# Surrogate-model predictions for real and hypothetical materials (not simulated directly)

Calculations on Sr2Ga5Al3 (P-4m2) with ML-DFT-r2SCAN yield a lateral contraction ratio ν of 0.267. Calculations on interstitial Te (Te_i) in ordered Mg0.75Hg0.25S (#215) with ML-r2SCAN, against HSE06's band edges yield a deepest defect level measured from the nearest band edge of 0.98 eV. With ML-r2SCAN+U, we obtain for Ba4ZnCo4NiO12 (#12) an energy offset of the next same-spin conduction band of 0.03 eV. Calculations on sodium yttrium sulfate (NaY(SO4)2) (#147) with ML-r2SCAN with spin–orbit coupling yield a band gap Eg including spin-orbit coupling (r2SCAN) of 6.19 eV. Calculations on Co6PdPt (Fm-3m) with ML-DFT-r2SCAN yield a Fermi-level spin polarization magnitude of 65.7 %. With ML-r2SCAN with HSE06 band edges, we obtain for a C atom occupying an O lattice site (CO) in magnesium selenate (MgSeO4) (#63) (remark: further charges may be stable) a charge-state transition level (0/-) under the CBM of 1.31 eV. Calculations on La4Si6B3S6N4 (#160) with ML-DFT-r2SCAN yield a N(EF) with SOC of 0.117 per eV per atom. With ML-r2SCAN and r2SCAN+rVV10, we obtain for cesium tribromide (CsBr3) (#62) an index of refraction (n) of 1.89.